Estimates for ideal, clean interfaces

Task: estimate the surrogate r²SCAN+rVV10 result for orthorhombic zinc germanium nitride (100) on a triclinic HZO (101) [baddeleyite (-101)] substrate.
Answer: work of separation 2.2 J/m²

Task: estimate the surrogate r²SCAN+rVV10 result for cubic cesium auride (110) on a monoclinic scandium niobate (110) substrate.
Answer: work of separation 0.5 J/m²

Q: What does surrogate r²SCAN+rVV10 give for β-Mo2N (001) on a tetragonal germanium dioxide (100) substrate (remark: this method failed a lab check: work of separation)?
A: The work of separation is 2.2 J/m².

Task: estimate the surrogate r²SCAN+rVV10 result for cubic cadmium selenide (110) on a chalcopyrite silver gallium telluride (110) substrate.
Answer: work of separation 0.8 J/m²

Q: What does surrogate r²SCAN+rVV10 give for antimony (0001) in contact with scheelite-type lead tungstate (001) (remark: this method failed a lab check: a work of adhesion's change between two substrates)?
A: The work of separation is 0.3 J/m².

Task: estimate the surrogate r²SCAN+rVV10 result for trigonal BaMg2Sb2 (0001) on a rhombohedral RbLaS2 (10-11) substrate.
Answer: work of separation 0.6 J/m²

Task: estimate the surrogate r²SCAN+rVV10 result for cubic potassium hexachloropalladate(IV) (111) on a cubic barium telluride (100) substrate.
Answer: work of separation 0.4 J/m²

Task: estimate the surrogate r²SCAN+rVV10 result for P4132 Mo3Al2C(110) on Fm-3m Rb2PbCl6(110) (remark: this method failed a lab check: work of separation).
Answer: work of separation 1.7 J/m²

Task: estimate the surrogate r²SCAN+rVV10 result for tetragonal tungsten disilicide (001) on a monoclinic Pd5B2 (201) substrate.
Answer: work of separation 3.6 J/m²

Q: What does surrogate r²SCAN+rVV10 give for Fm-3m Pd(100) on Pna21 ZnCl2(100) (remark: this method failed a lab check: work of separation)?
A: The work of separation is 1.1 J/m².

Q: What does surrogate r²SCAN+rVV10 give for orthorhombic Ti9Se2 (010) on a tetragonal pentamolybdenum trisilicide (100) substrate?
A: The work of separation is 3.2 J/m².

Q: What does surrogate r²SCAN+rVV10 give for P63/mmc PdTe(0001) on R3m InSe(0001) (remark: this method failed a lab check: work of separation)?
A: The work of separation is 0.9 J/m².

Q: What does surrogate r²SCAN+rVV10 give for I4/mcm Ta2Ni(110) on P-3m1 CaMg2As2(10-11) (remark: this method failed a lab check: work of separation)?
A: The work of separation is 2.2 J/m².

Task: estimate the surrogate r²SCAN+rVV10 result for hexagonal aluminum diboride (0001) on a rhombohedral Ti8C5 (0001) substrate.
Answer: work of separation 6.8 J/m²

Q: What does surrogate r²SCAN+rVV10 give for rock-salt neodymium antimonide (100) on a rhombohedral trinickel diselenide (10-11) substrate?
A: The work of separation is 1.2 J/m².

Task: estimate the surrogate r²SCAN+rVV10 result for Fd-3m Si(111) on P63/mmc GaS(0001).
Answer: work of separation 0.3 J/m²

Q: What does surrogate r²SCAN+rVV10 give for Im-3m K(111) on Fm-3m NiSi2(111)?
A: The work of separation is 1.1 J/m².

Task: estimate the surrogate r²SCAN+rVV10 result for P-3m1 La2O3(0001) on I222 Ag2BaSnS4(010).
Answer: work of separation 0.7 J/m²

Q: What does surrogate r²SCAN+rVV10 give for Cmcm Nb2B3(010) on P2/c InNbO4(010) (remark: this method failed a lab check: work of separation)?
A: The work of separation is 2.9 J/m².

Task: estimate the surrogate r²SCAN+rVV10 result for Cmcm NiB(010) on P-3m1 Ti2O(0001).
Answer: work of separation 4.6 J/m²

Task: estimate the surrogate r²SCAN+rVV10 result for Pm-3m BaSnO3(110) on P21/m HfS3(001).
Answer: work of separation 0.3 J/m²

Task: estimate the surrogate r²SCAN+rVV10 result for P63/mmc Nb4AlC3(0001) on Fm-3m BaS(100) (remark: this method failed a lab check: work of separation).
Answer: work of separation 1.2 J/m²

Q: What does surrogate r²SCAN+rVV10 give for α-Ti3SiC2 (0001) on a hexagonal gallium nitride (0001)A substrate (remark: this method failed a lab check: work of separation)?
A: The work of separation is 4.6 J/m².

Q: What does surrogate r²SCAN+rVV10 give for P4/mmm CuAu(001) on Fm-3m Rb2TeCl6(100) (remark: this method failed a lab check: work of separation)?
A: The work of separation is 0.4 J/m².